Formula	Symmetry	System	Method	Tensile surface stress averaged over directions [N/m]
Ba3O2Se	P-3m1	(10-12) surface	ML-DFT-r2SCAN	1.1
cubic KMoO3	Pm-3m, #221	(110)-oriented surface	ML-DFT-r2SCAN	-0.6
tetragonal LaZn2BeGe	P4/nmm, #129	(100)-oriented surface	ML-DFT-r2SCAN	1.0
tetragonal Ge5AlSb2	I4/mcm, #140	(110)-oriented surface	ML-DFT-r2SCAN	0.6
cubic YCu2Ge	Fm-3m, #225	(110)-oriented surface	ML-DFT-r2SCAN	2.5
tetragonal RhNb2Pt5	I4/mmm, #139	(114)-oriented surface	ML-DFT-r2SCAN	3.8
hexagonal Co3Si4	P-62m, #189	(21-30)-oriented surface	ML-DFT-r2SCAN	0.7
ZrSc5Co2	P-4m2	(110) surface	ML-DFT-r2SCAN	0.9
orthorhombic Co2As	Pnma, #62	(210)-oriented surface	ML-DFT-r2SCAN	2.5
orthorhombic MoB	Pnma, #62	(101)-oriented surface	ML-DFT-r2SCAN	3.5
monoclinic IrP2	P2_1/c, #14	(100)-oriented surface	ML-DFT-r2SCAN	0.7
hexagonal Sc5Si3S	P6_3/mcm, #193	(11-20)-oriented surface	ML-DFT-r2SCAN	0.8
melilite-type Gd2Be2GeO7	-	(001)-oriented surface	ML-DFT-r2SCAN	0.3
monoclinic Mg3B6C8	P2_1, #4	(301)-oriented surface	ML-DFT-r2SCAN	0.3
rhombohedral RbTe3O6F	R-3, #148	(0001)-oriented surface	ML-DFT-r2SCAN	-0.1
cubic BaSrNdSbO6	F-43m, #216	(111)-oriented surface	ML-DFT-r2SCAN	0.5
orthorhombic LaMg2Rh	Cmcm, #63	(131)-oriented surface	ML-DFT-r2SCAN	0.8
rhombohedral BaAg2Si	R-3m, #166	(10-14)-oriented surface	ML-DFT-r2SCAN	0.4
monoclinic Ca2Ta2O7	P2_1, #4	(10-1)-oriented surface	ML-DFT-r2SCAN	0.2
HfTa5N4	C2/m	(100) surface	ML-DFT-r2SCAN	2.9
hexagonal CaCo3Ni2	P6/mmm, #191	(21-30)-oriented surface	ML-DFT-r2SCAN	1.1
monoclinic ZnFeO2	Cm, #8	(010)-oriented surface	ML-r2SCAN+U	-0.1
hexagonal NiScO2	P6_3/mmc, #194	(10-11)-oriented surface	ML-DFT-r2SCAN	0.3
YPdSb	F-43m	(111) surface	ML-DFT-r2SCAN	0.7